Surrogate-model predictions

Crystal  Space group  System  Method  Result
InP  F-43m  interstitial Cr atom in charge state 0, zinc-blende  ML-predicted HSE06  diffusion barrier 0.76 eV
Y2O3  Ia-3  Cl migration by the vacancy mechanism, bixbyite, on O's site, paired with a vacancy of O, charge +1  ML-estimated r2SCAN  long-range migration barrier 2.83 eV
ZrO2  -  Ru_i [0], monoclinic  surrogate r2SCAN  energy barrier for diffusion (excluding formation) 2.56 eV
zinc-blende ZnSe  -  Se-site C with an adjacent Se vacancy carrying total charge -2  ML-estimated r2SCAN  migration barrier 2.37 eV